This document contains no calculations or measurements, only machine-learned estimates of what each named method would give. Some random noise has been added.

For the solute segregation energy (energy with the dopant at its preferred interface site less that with it in the semiconductor) of the Te_Si substitutional defect located at the Si(111)/ZrMo2 boundary (remark: an idealized interface), ML-r2SCAN yields about -2.3 eV.
For the work of adhesion (energy per area to part the interface into relaxed surfaces, leaving the impurity where the energy is lower) of the TiN(001)/MoSi2(001) (molybdenum disilicide structure) stack with H impurities at 4.9e14 cm⁻² between the layers (remark: not checked against measurements), ML-r2SCAN yields 0.65 J/m2.
For an extra Mo atom between lattice sites at the interface that Si(001) forms with PtIn2 (relaxed from COD 9009697) (remark: an idealized interface), the interface segregation energy (lowest-energy interface site minus semiconductor bulk site) expected from ML-r2SCAN is about -2.3 eV.
ML-HSE06 | vanadium substituting for Hf in the first coordination shell of Ti at an interstitial site in HfSiO4 (I41/amd) | pair binding energy (neutral charge states, negative if unbound) | 3.8 eV
Note on a complex of substitutional Ru on the Ge site and the Ge monovacancy at nearest-neighbour separation in SiGe (F-43m): pair dissociation energy (energy needed to split the neutral pair into isolated neutral defects) with ML-HSE06 is 1.8 eV.
Applied to an interface holding 12.5 S atoms per square nanometre between Ba(110) and Zr-ended ZrB2(0001) (aluminium diboride structure) (remark: this method has passed no lab check, and failed one on pairs that react), ML-r2SCAN+rVV10 gives the work of separation as about 2.8 J/m2.
The ML-r2SCAN data give the best-site segregation energy for Sc at an interstitial site at the interface of Si(110) with an overlayer of V3Si (A15) (remark: an idealized interface) as about -2.3 eV.
Within ML-HSE06, the binding energy (drop in energy from two distant neutral defects to one neutral pair) for SiGe (F-43m) containing interstitial Ni and interstitial Pt as nearest neighbours comes to 0.9 eV.
The interstitial trapping energy (energy before capture minus energy after, neutral charge states throughout) that ML-HSE06 assigns to one Hf atom in an interstitial position attached to a single Al2V defect in Si is 2.3 eV.
The ML-r2SCAN interfacial work of separation (both surfaces relaxed, impurity retained by the one that binds it more strongly) for the Ni(111)/LiTaO3(11-20) (lithium niobate structure) junction incorporating S impurities at 4.9e14 cm⁻² (remark: not checked against measurements) is about 0.2 J/m2.
